Estimates, from a fitted model

For each compound: ML-estimated band-gap energy [electronvolts]; ML-estimated thermal conductivity [W/(m K)]; ML-estimated shear modulus [GPa]; ML-estimated volume per atom [Å³]; ML-estimated low-frequency dielectric constant
Sr₅Fe₃O₉F is 2.28 3.27 51 13.81 17.6
Ni₂Si₀.₂Ge₀.₈O₄ is 3.92 7.1 86 9.86 8.7
CuZn(CN)₄ is 4.34 3.43 6.8 17.97 3.16
Sr₃Si₀.₉₂Ge₀.₀₈O₅ is 5.55 1.77 48.2 14.41 13.1
BaLaGd₃Al₄O₁₃ is 6.15 3.24 106 11.50 21.1
Er₄Ge₂S₃O₇ is 3.30 2.22 57 14.74 14.3
Cu2GeS2.9Se0.1 (Cc) is 1.55 1.62 31.0 18.61 12.6
ZnIn₁₄Pb₃S₂₅ is 1.86 1.04 24.3 22.5 29.0
K₀.₇Rb₀.₃GaSe₂ is 2.59 1.14 12.2 28.9 8.8
Rb₃V₂BiSe₁₁ is 1.14 0.487 9.0 29.6 12.3
LiGe₁.₉₈Sn₀.₀₂N₃ is 3.89 17.7 89 11.19 9.4
Mg₂AgInS₄ is 2.81 1.84 17.7 23.4 7.4
RbCdSe₃.₆N₃O₂.₄ is 2.76 0.87 10.3 21.3 7.8
Li₆Zn₃Sn₅S₁₄ is 2.57 2.02 19.0 21.8 9.9
KBe₂InO₃F₂ (R32, No. 155) is 5.58 3.40 35.3 12.95 7.2
Se₀.₉S₀.₁ (P3₁21, No. 152) is 1.92 1.16 10.3 26.8 11.2
Er₂MgTe₄ is 1.59 1.49 17.4 33.1 13.2
Rb₂PbBr₀.₉I₅.₁ is 1.74 0.285 5.5 43.3 12.0
GaRhS is 1.19 7.8 63 15.96 19.6
Ag₃SBr₀.₁Cl₀.₉ is 1.30 0.290 9.9 21.0 15.0
RbCsS is 3.28 0.75 7.0 38.0 7.6
Na₂HfWO₆ is 3.51 2.51 72 12.16 34.2
SbTeI₀.₉Br₀.₁ is 1.21 0.75 11.1 34.8 51
Mo₇.₉₂V₀.₀₈S₂₃ (P2/c, No. 13) is 1.26 5.2 19.5 20.4 9.6